Approximate values from a learned model for materials that may not exist (not first-principles results)

[ML-r²SCAN with HSE06 band edges] Mg2C [Fm-3m], Sc on Mg's site, in the growth that favours it most (remark: further charges may be stable): formation energy (EF = Eg/2) = -0.01 eV
[ML-r2SCAN meta-GGA] hexagonal Zn₂Nb(101̄0) [P6₃/mmc, no. 194]: work function = 4.31 eV
[ML-r2SCAN meta-GGA] Sr2La10Mg8Sn3Rh8 [I4/m]: modulus of rigidity (G) = 23.1 GPa
[ML-r²SCAN on a learned potential's paths] HgCd [P63/mmc], Hg migration by the vacancy mechanism, path: the easiest: activation energy for migration = 0.31 eV
[ML-r2SCAN meta-GGA] triclinic RhY₁₁F₃₆ [P1, no. 1]: estimated energy band gap = 2.32 eV
[ML-r²SCAN+rVV10] trigonal Hg₄SeS₃ [P3₂21, no. 154], Se_Hg + Hg_Se antisite pair, charge: 0: energy cost of swapping two nearby atoms = 2.32 eV
[ML-r²SCAN+rVV10] YAgTeSe [Cmm2]: modulus of rigidity (G) = 24.5 GPa
[ML-r2SCAN meta-GGA] tetragonal PdGa₄Zr₂Hf [P4/nmm, no. 129]: bulk modulus B = 126 GPa
[ML-r2SCAN meta-GGA] cubic SnSe (tin monoselenide) [P2₁3, no. 198], (100) facet: ionisation energy = 4.93 eV
[ML-r²SCAN+U] H7C21I3N6O3F14 [P-1]: modulus of rigidity (G) = 4.90 GPa
[ML-r²SCAN with hybrid band edges] amorphous Er₂Sn₂O₇ on a GaN substrate (remark: a learned potential made the glass; this method failed a lab check; 4f levels left out): conduction band offset (CBO, Er₂Sn₂O₇ minus GaN) = -0.22 eV
[ML-DD-RSH-CAM] orthorhombic SrAs₂O₄ [Fddd, no. 70], arsenic antisite on the oxygen site (remark: further charges may be stable): charge-state transition level (+/0) referenced to the VBM = 2.60 eV
[ML-HSE06 hybrid DFT] orthorhombic CaThB₂O₆ [Pmn2₁, no. 31] (remark: without LO-TO splitting): maximum zone-center phonon frequency (no LO-TO splitting) = 1361 cm⁻¹
[ML-HSE06 on a learned potential's paths] monoclinic Pu₂BaK₄O₉ [C2/c, no. 15], oxygen hopping between interstitial positions, ion charge: 2, path: the easiest: activation energy for migration = 1.11 eV
[ML-r²SCAN+rVV10 with HSE06 band edges] monoclinic ZnSiO₃(100) with an orthorhombic ScSi(010) overlayer (remark: this method failed a lab check): n-SBH = 0.81 eV
[ML-HSE06 hybrid DFT] monoclinic CaTiSiO₅ (calcium titanium silicate) [C2/c, no. 15], substitutional thallium impurity at the titanium site (remark: further charges may be stable): charge-state transition level (+/0) referenced to the VBM = 0.93 eV